Estimated by a model fitted to DFT

CZTS(001)/Ba4Sb2O(001) stack by ML-estimated r²SCAN+rVV10 -> ideal work of separation 1.34 J/m^2
Pm-3m LiTl(111) on Pa-3 PdAs2(111) by ML-estimated r²SCAN+rVV10 -> ideal work of separation 1.91 J/m^2
boron arsenide (110)/RbTmS2(10-14) stack by ML-estimated r²SCAN+rVV10 -> ideal work of separation 0.51 J/m^2
PdCu3(110)/scandium niobate (010) stack by ML-estimated r²SCAN+rVV10 (remark: this method failed a lab check: work of separation) -> ideal work of separation 1.08 J/m^2
aluminum fluoride (11−20) (rhombohedral trifluoride structure) with an AgMg(110) overlayer by ML-estimated r²SCAN+rVV10 (remark: this method failed a lab check: a work of adhesion's change between two substrates) -> ideal work of separation 0.46 J/m^2
nickel(II) sulfide (11-20)/NaInSe2(10-14) stack by ML-estimated r²SCAN+rVV10 (remark: this method failed a lab check: work of separation) -> ideal work of separation 0.43 J/m^2
tantalum nitride (10-10) (P-6m2)/pentaniobium trisilicide (100) stack by ML-estimated r²SCAN+rVV10 -> ideal work of separation 2.57 J/m^2
lead(II) oxide (001) (litharge structure) with a silver(001) overlayer by ML-estimated r²SCAN+rVV10 (remark: this method failed a lab check: a work of adhesion's change between two substrates) -> ideal work of separation 0.7 J/m^2
gold(I) iodide (001)/sodium telluride (110) stack by ML-estimated r²SCAN+rVV10 -> ideal work of separation 0.21 J/m^2
Bi2GeO5(100)/barium carbonate (101) stack by ML-estimated r²SCAN+rVV10 -> ideal work of separation 0.84 J/m^2
CoGa3(001)/copper zinc silicon sulfide (110) stack by ML-estimated r²SCAN+rVV10 (remark: this method failed a lab check: work of separation) -> ideal work of separation 1.05 J/m^2
PdGa(100)/silica(001) (I-42d) stack by ML-estimated r²SCAN+rVV10 (remark: this method failed a lab check: work of separation) -> ideal work of separation 1.76 J/m^2
Co2MnSi(111)/magnesium silicon arsenide (110) stack by ML-estimated r²SCAN+rVV10 (remark: this method failed a lab check: work of separation) -> ideal work of separation 2.79 J/m^2
zirconium trialuminide (101)/tantalum arsenide (101) stack by ML-estimated r²SCAN+rVV10 -> ideal work of separation 2.94 J/m^2
rhodium(100)/copper(111) stack by ML-estimated r²SCAN+rVV10 -> ideal work of separation 4.1 J/m^2
K(110) on PdSi(111) (MnP structure) by ML-estimated r²SCAN+rVV10 (remark: this method has passed no lab check, and failed one on pairs that react) -> ideal work of separation 1.26 J/m^2
CoGa3(001)/lithium orthoniobate (100) stack by ML-estimated r²SCAN+rVV10 (remark: this method failed a lab check: work of separation) -> ideal work of separation 0.68 J/m^2
R-3m Ti5Al2C3(0001) on P-31m SrSb2O6(11-20) by ML-estimated r²SCAN+rVV10 (remark: this method failed a lab check: work of separation) -> ideal work of separation 5.06 J/m^2
Zr3AlN(021)/titanium carbide (100) stack by ML-estimated r²SCAN+rVV10 -> ideal work of separation 3.45 J/m^2
Ba2Nb5O9(001)/silver aluminum sulfide (101) stack by ML-estimated r²SCAN+rVV10 (remark: this method failed a lab check: work of separation) -> ideal work of separation 1.12 J/m^2
silicon(110)/cesium lead chloride (110) stack by ML-estimated r²SCAN+rVV10 -> ideal work of separation 0.64 J/m^2
diplatinum silicide (101)/ditellurium pentoxide (001) stack by ML-estimated r²SCAN+rVV10 (remark: this method failed a lab check: work of separation) -> ideal work of separation 0.91 J/m^2
I4/mcm Nb5Si3(100) on Pm-3m Sr3SnO(100) by ML-estimated r²SCAN+rVV10 -> ideal work of separation 2.07 J/m^2
tantalum phosphide (103)/thallium bismuth sulfide (10-11) stack by ML-estimated r²SCAN+rVV10 (remark: this method failed a lab check: work of separation) -> ideal work of separation 0.69 J/m^2
P63/mmc Ho(0001) on P63/mmc CuScO2(10-10) by ML-estimated r²SCAN+rVV10 (remark: this method failed a lab check: work of separation) -> ideal work of separation 2.62 J/m^2
titanium carbide (100)/Bi2Te2Se(0001) stack by ML-estimated r²SCAN+rVV10 (remark: this method failed a lab check: work of separation) -> ideal work of separation 0.42 J/m^2
cobalt sulfarsenide (120)/ilmenite-type calcium stannate (01-12) stack by ML-estimated r²SCAN+rVV10 -> ideal work of separation 0.79 J/m^2
tin(110)/CaPdF6(11-20) stack by ML-estimated r²SCAN+rVV10 (remark: this method failed a lab check: work of separation) -> ideal work of separation 2.32 J/m^2
AuSn(10-10)/SrMg2As2(0001) stack by ML-estimated r²SCAN+rVV10 (remark: this method failed a lab check: work of separation) -> ideal work of separation 0.87 J/m^2
SrTl(100)/lithium chloride (100) stack by ML-estimated r²SCAN+rVV10 (remark: this method failed a lab check: work of separation) -> ideal work of separation 0.43 J/m^2
aluminum phosphate (0001)/ZnPdF6(0001) stack by ML-estimated r²SCAN+rVV10 -> ideal work of separation 1.76 J/m^2
P6/mmm YSi2(10-10) on Pnma SrHfO3(010) by ML-estimated r²SCAN+rVV10 (remark: this method failed a lab check: work of separation) -> ideal work of separation 1.23 J/m^2